Surrogate-model predictions

beta-Si3N4, defect pair of a substitutional sulfur impurity at the nitrogen site and a substitutional magnesium impurity at the silicon site
functional: ML-predicted HSE06
binding energy (positive if they attract) (Mg_Si(0) + S_N(+1) → Mg_Si–S_N(+1)): 1.55 eV

Si, defect pair of sodium at an interstitial site and substitutional oxygen
functional: ML-HSE06
binding energy (positive if they attract) (O_Si(-1) + Na_i(+1) + e⁻ → O_Si–Na_i(-1)): 1.44 eV

GaN (P63mc), Mn migration by the vacancy mechanism, wurtzite, on Ga's site, paired with a vacancy of Ga, charge +1
functional: estimated r2SCAN
migration barrier: 2.7 eV

baddeleyite (ZrO2), defect pair of a substitutional niobium impurity at the zirconium site and a substitutional niobium impurity at the zirconium site
functional: estimated HSE06
remark: shallow levels aren't counted
transition level above valence band (-1/-2): 4.68 eV

zinc-blende CdTe (F-43m), Ti on Cd's site next to interstitial Li
functional: surrogate HSE06
remark: shallow levels aren't counted
transition level above valence band (+3/+1): 0.44 eV

rhombohedral LaAlO3, Ta_i migration, triply positive
functional: ML-r2SCAN
migration barrier: 2.15 eV

wurtzite ZnO (P63mc), C on O's site next to Na on Zn's site
functional: ML-estimated HSE06
binding energy (positive if they attract) (C_O(+4) + Na_Zn(-1) → C_O–Na_Zn(+3)): 2.8 eV

wurtzite BeO, Ta_i migration, triply positive
functional: surrogate r2SCAN
migration barrier: 2.01 eV